Properties predicted by machine learning for real and hypothetical materials.

| Compound | Space group | Theory | Shear modulus [GPa] |
|---|---|---|---|
| Zn5RuSb | P4/mmm | ML-r²SCAN | 33 |